Task: estimate the ML-r2SCAN+rVV10 result for Pd₃Se₈V₂ (Pbam).
Answer: mean κ_lat at room temperature with no phonon–isotope scattering (r2SCAN phonon BTE) 6.4 W/(m K)

Q: What does ML-r2SCAN give for GeHf₂O₁₂Ti₃ (P1̄) (temperature: 300)?
A: The mean κ_lat at room temperature with no phonon–isotope scattering (r2SCAN phonon BTE) is 2.86 W/(m K).

Q: What does ML-r2SCAN give for strontium yttrate (Pnma) (T = 300 K)?
A: The isotopically pure κph is 4.3 W/(m K).

Task: estimate the ML-r2SCAN result for NaRhO2 (P63/mmc) (temperature: 300).
Answer: mean κ_lat at room temperature with no phonon–isotope scattering (r2SCAN phonon BTE) 35 W/(m K)

Q: What does ML-r2SCAN give for BaCa2CuF8 (P-1) (at 300 K)?
A: The isotopically pure κph is 1.53 W/(m K).

Q: What does ML-r2SCAN give for CaN₁₄Si₁₀ (C2/c) (T = 300 K)?
A: The isotopically pure κph is 7.7 W/(m K).

Task: estimate the ML-r2SCAN result for Li₆MoN₄ (P4₂/nmc) (T = 300 K).
Answer: isotopically pure κph 9.5 W/(m K)

Task: estimate the ML-r2SCAN result for MnThGeO6 (P312) (at 300 K).
Answer: isotopically pure κph 9.7 W/(m K)